Q: What does ML-r2SCAN+rVV10 shifted to the HSE06 gap give for orthorhombic Cl3 In1 Mn1 in Pnma?
A: The estimated absorption onset relative to the band gap is 0.236 eV.